Properties predicted by machine learning for possibly hypothetical materials (not simulated directly):

ML-r2SCAN meta-GGA run on Ti3Be/a-ZrO2, with 7 O/nm² at the interface (remark: a learned potential made the glass) finished: work of separation W_sep without relaxation = 3.57 J m⁻²
ML-r2SCAN meta-GGA run on MoSb2O6 [P21] finished: hole eff. mass = 2.43 m0